CuInSeS (Cc), N<sub>S</sub> defect by ML-DD-RSH-CAM (remark: further charges may be stable) => transition level above valence band (0/-1) 0.89 eV
MnCuAs (Pnma) by ML-r2SCAN => electronic permittivity by r2SCAN 18.7
In<sub>0.375</sub>Al<sub>0.5</sub>Ga<sub>0.125</sub>As<sub>0.1875</sub>P<sub>0.8125</sub>/InGaP (93.75% In) heterostructure, strained to GaAs (001) by ML-HSE06 + spin-orbit coupling (remark: this method failed a lab check) => hole barrier from the first layer into the second -0.30 eV
Fdd2 Sr<sub>3</sub>P<sub>4</sub>(010)/F-43m AlP(111)A interface, fit 2 by ML-r²SCAN+rVV10 with HSE06 band edges => valence offset (film less substrate) 0.74 eV